ML-HSE06 predicts that the (01-1) surface of Mn3Cd2CuSi2Te8 (P-1) (from the bulk band edges) has an ionization energy of 5.60 eV.
ML-r²SCAN gives the (0001) surface of lanthanum scandium borate (LaSc3(BO3)4) (R-3) a surface energy of 1.12 J/m2.
ML-r²SCAN predicts that a-In-Si-Sb (13 at.% Si and 7 at.% Sb, balance In) (remark: a learned potential made the glass) has a static dielectric constant of 24.7.
ML-r2SCAN+rVV10 gives a neutral sulfur vacancy (VS) in ordered HgSe0.2S0.8 (P3m1) (μ_S at the S-rich limit) a formation energy of 1.09 eV.
ML-r²SCAN predicts that amorphous Si34Ta37B29 (remark: a learned potential made the glass) has a density of 10.08 g/cm³.
ML-r²SCAN gives K2HfTh2Mo3O11 (C2/c) a bulk modulus of 156 GPa.
ML-r²SCAN predicts that ordered Ba0.4Sr0.6O (P-1) has a formation energy of -2.86 eV/atom.
ML-r²SCAN gives Ru2Si on CdSe(0001) an interface energy of 1.25 J/m².
ML-r²SCAN gives a neutral indium vacancy (Vac_In) in V2InC (P63/mmc) (μ_In at the In-rich limit) a formation energy of 1.99 eV.
ML-r²SCAN gives melt-quenched amorphous zinc indium aluminum tin oxide (Zn0.38In0.21Al0.22Sn0.19O1.405) (remark: a learned potential made the glass) a static dielectric constant of 13.3.
ML-r2SCAN+U on a learned potential's paths predicts that vanadium hopping between interstitial positions in HfVO3 (R3c) (ion charge: 1, path: the easiest) has a migration barrier of 1.44 eV.
ML-r2SCAN+rVV10 with HSE06 band edges predicts that a uranium-on-cesium antisite defect (UCs) in Cs3U2NpS9 (P-3m1) (remark: further charges may be stable) has a transition level above valence band (+1/0) of 1.24 eV.
ML-RPBE predicts that the (0001) surface of WMo2N3 (P3m1) has an adsorption energy of H by RPBE of -0.85 eV.
ML-r²SCAN gives a stack with a mixed oxide of sodium (75%) and beryllium (25%) between amorphous SiO2 and amorphous HfO2 (remark: a learned potential made the glass; this method failed a lab check; the HfO2 is largely crystalline) a threshold shift of -1.317 V.
ML-r2SCAN+rVV10 gives the hafnium nitride (100)–MoSSe monolayer (S side down) interface a unrelaxed work of separation of 1.66 J/m².
ML-r²SCAN gives Ti2VTe6 (P-1) a plasma frequency of 1.57 eV.
ML-r2SCAN with HSE06 band edges gives a substitutional gallium impurity at the nitrogen site (Ga_N) in Sr2VN3 (C2/c) (growth conditions most conducive to defect formation) (remark: further charges may be stable) a formation energy with Fermi level in mid gap of 2.74 eV.
ML-r²SCAN predicts that Co and Si on each other's sites in Sc3CoSi3 (C2/m) (charge: 0) has an energy to exchange two nearby atoms of 1.91 eV.
ML-r²SCAN gives Si9PtRh2 (P-1) an estimated band gap of 0.00 eV.
ML-r²SCAN predicts that amorphous Se70Ta30 oxide (remark: a learned potential made the glass) has an estimated gap with tail states of 3.11 eV.
ML-r2SCAN with HSE06 band edges gives a hydrogen vacancy (VH) in ErCrO4(OH) (P21/c) (remark: further charges may be stable; 4f levels left out) a transition level above valence band (0/-1) of 1.93 eV.
ML-r²SCAN gives the (100) surface of TaCa3 (P42/mnm) an adsorption energy of HCOO by r2SCAN of -3.88 eV.
ML-HSE06 gives an oxygen vacancy (VO) in Ta3TlIn2O12 (P2/c) (remark: further charges may be stable) a transition level above valence band (0/-1) of 3.42 eV.
ML-HSE06 gives molybdic anhydride (MoO3) (P31c) a static dielectric constant of 15.3.